ML-DFT-r2SCAN gives hexagonal BaFe2C (space group P6_222, no. 180) a bulk modulus of 71 GPa.
ML-r²SCAN+rVV10 predicts that orthorhombic Yb2MgInS5 (space group Cmmm, no. 65) has a bulk modulus of 71 GPa.
ML-DFT-r2SCAN gives Ru7WO16 (space group P1) a bulk modulus of 248 GPa.
ML-DFT-r2SCAN gives tetragonal Ca2Pt5P2 (space group P4/mmm, no. 123) a bulk modulus of 151 GPa.
ML-r²SCAN+rVV10 predicts that triclinic C13H24ClNO (space group P-1, no. 2) has a bulk modulus of 12.2 GPa.
ML-DFT-r2SCAN predicts that tetragonal Ba3SbIr2O9 (space group P4/nmm, no. 129) has a bulk modulus of 160 GPa.
ML-r²SCAN+rVV10 predicts that orthorhombic Sr2CaSe3 (space group Immm, no. 71) has a bulk modulus of 48.9 GPa.
ML-r²SCAN+rVV10 predicts that Sr3PbSe4 (space group I-43m) has a bulk modulus of 46.8 GPa.